Estimated by a model fitted to DFT

YCo5(0001) on α-W(110) by estimated r2SCAN+rVV10 => ideal work of separation (W_sep) 5.04 J m-2
NdCd(110) on TmIn3(110) by estimated r2SCAN+rVV10 => ideal work of separation (W_sep) 1.94 J m-2
Cu2ZnSiTe4(110) on BiOF(001) by estimated r2SCAN+rVV10 => ideal work of separation (W_sep) 0.34 J m-2
Hf(10-11) on CoSn(10-10) by estimated r2SCAN+rVV10 => ideal work of separation (W_sep) 3.56 J m-2
CoAl(110) on Bi2GeO5(100) by estimated r2SCAN+rVV10 (remark: this method failed a lab check: work of separation) => ideal work of separation (W_sep) 1.98 J m-2
MoP2(010) on YSF(0001) by estimated r2SCAN+rVV10 (remark: this method failed a lab check: work of separation) => ideal work of separation (W_sep) 0.4 J m-2
hexagonal Co(0001) on PdS(001) by estimated r2SCAN+rVV10 (remark: this method failed a lab check: work of separation) => ideal work of separation (W_sep) 2.66 J m-2
Na(110) on Mo-ended MoB2(0001) (rhombohedral MoB2 structure) by estimated r2SCAN+rVV10 (remark: this method has passed no lab check, and failed one on pairs that react) => separation work 1.45 J m-2
tetragonal HfO2(001) on AgInSe2(110) by estimated r2SCAN+rVV10 => ideal work of separation (W_sep) 0.53 J m-2
ZrGe(010) on TiSe2(0001) by estimated r2SCAN+rVV10 => ideal work of separation (W_sep) 1.23 J m-2
NbSi2(10-10) on Sc2Si2O7(010) by estimated r2SCAN+rVV10 (remark: this method failed a lab check: work of separation) => ideal work of separation (W_sep) 1.75 J m-2
P-3m1 NiTe2(0001) on Fm-3m Rh2P(111) by estimated r2SCAN+rVV10 => ideal work of separation (W_sep) 1.79 J m-2
CoSi(100) on NdSb(100) by estimated r2SCAN+rVV10 => ideal work of separation (W_sep) 2.33 J m-2
Cs2S(100) on TmOI(001) by estimated r2SCAN+rVV10 => ideal work of separation (W_sep) 0.25 J m-2
MnPt(110) on Li2PdO2(001) by estimated r2SCAN+rVV10 (remark: this method failed a lab check: work of separation) => ideal work of separation (W_sep) 1.48 J m-2
Ni3Ge(100) on Cu3VS4(100) by estimated r2SCAN+rVV10 (remark: this method failed a lab check: work of separation) => ideal work of separation (W_sep) 2.35 J m-2